A fitted model's guesses for materials that may not exist

Calculations on orthorhombic S4SbTl(013) surface (space group #74) with ML-r²SCAN yield a surface energy per unit area of 0.2 J/m².
With ML-r2SCAN with HSE06 band edges, we obtain for potassium on the rubidium site in orthorhombic KRb2YSi6O15 (space group Imma) (in the growth that favours it most) (remark: further charges may be stable) a formation energy (EF = Eg/2) of -0.1 eV.
With ML-r²SCAN, we obtain for orthorhombic BaMgOSe(100) surface (space group #63) a surface energy per unit area of 0.7 J/m².
With ML-r2SCAN with HSE06's shift, we obtain for amorphous Sn21S57Se22 (remark: a learned potential made the glass; this method failed a lab check) an estimated optical gap E_opt from Tauc extrapolation of 1.5 eV.
With ML-r²SCAN, we obtain for Sc3CoC4 on Si(110) an interface energy per unit area of 0.3 J/m².
Calculations on a CaGe contact to 6H-SiC(0001) with ML-r²SCAN yield an interface energy per unit area of 1.9 J/m².
With ML-HSE06 with spin–orbit coupling, we obtain for Zn0.1875Cd0.8125Se/In0.4375Ga0.5625As on GaP0.75Sb0.25(001) (remark: this method failed a lab check) a barrier height for electrons going from Zn0.1875Cd0.8125Se to In0.4375Ga0.5625As of 0.2 eV.
With ML-BEEF-vdW, on RPBE's structures, we obtain for rhombohedral Al2B4LuO12Sm(0001) surface (space group #148) a COOH adsorption energy (BEEF-vdW) of 0.2 eV.
With ML-r2SCAN+rVV10, we obtain for Rh2CoGe (space group Fm-3m) a formation energy per atom of -0.3 eV per atom.
Calculations on tetragonal O10Sr4Zr3 (space group #139) with ML-r2SCAN+rVV10 yield a bulk modulus B of 152 GPa.
Calculations on CaNi2CuGa4 (space group P1) with ML-r²SCAN yield an estimated electronic band gap of 0.0 eV.
Calculations on orthorhombic LiO4SnV (space group #74) (T = 300 K) with ML-r2SCAN+U yield a lattice thermal conductivity κl in the absence of isotopic disorder of 15 W/mK.
With ML-r²SCAN, we obtain for an Au2Ga contact to SiGe(001) an interface energy per unit area of 0.4 J/m².
Calculations on rhombohedral CNbZr (space group #166) with ML-r²SCAN yield a formation energy per atom of -0.6 eV per atom.
Calculations on Sr and Ga on each other's sites in SrGaN (space group P4/nmm) (charge: 0) with ML-r²SCAN yield a swap energy ΔE_swap for two nearby atoms of 3.5 eV.
With ML-r²SCAN, we obtain for glassy Si28.3Sr7.5O64.2 (remark: a learned potential made the glass) an estimated band gap Eg including band-tail states of 4.3 eV.